Estimates, from a fitted model

# ML-estimated band gap [eV]; ML-estimated volume per atom [Å^3]; ML-estimated Debye characteristic temperature [K]; ML-estimated shear modulus [GPa]
Cs2O11V4: 2.10 16.80 290 21
PbI1.98O0.02 (Pnma): 2.53 40.4 98.0 6.9
S0.25Se0.75 (P2_1/c): 1.99 26.9 154 9
PbAl2S4: 2.81 23.0 252 20
Cu0.85Mn0.15BiSO: 1.00 16.53 257 36
S0.83Se0.17: 2.37 25.9 170 6.4
S3ScSm: 1.98 21.4 325 38
Au0.94Ga0.06In5Te8 (P-42c): 0.70 33.9 162 14
Tl1.97Li0.03O3: 2.33 14.65 246 34
Ag6FSe5V: 0.86 21.3 156 13
O2ScTl: 2.55 14.96 313 45
Li2S4SiZn: 3.96 19.34 373 22
PdO0.4Se1.6: 0.79 20.1 198 19
K6Ta0.6Tl3.4S25: 2.12 26.7 181 8
In3IrO7: 1.13 12.02 416 69
Br5Te2Tl: 2.00 33.6 120 7.5
BBa4Co3GdS10: 1.43 23.3 249 24
Cu3NaFe1.38Mn0.62O6 (C2/c): 1.32 11.08 405 45
F11NSb2Se: 3.77 15.86 184 8
FeGe4P4 (P1): 0.94 17.53 464 68
Br2FTb: 5.39 24.4 182 16
Zn4Ba4Eu2O11: 3.19 15.15 332 48
CaO6Sc2Sn: 4.77 12.02 571 80
CdH4O6S: 5.86 10.22 324 15
GdRuS4: 1.23 18.88 327 49
K0.3Tl0.7InSe2: 1.66 29.0 151 13
Br3H2KO9: 5.19 14.43 243 12
Mg11O26V6: 3.40 10.95 639 67
La2.92Ca0.08OsO7: 1.29 14.44 378 61
BaAg2Ge0.3Si0.7S4: 2.36 23.0 223 19
As0.9P0.1: 0.59 22.2 250 26
Cs2ZrCl0.06Br5.94: 3.59 35.7 127 7.1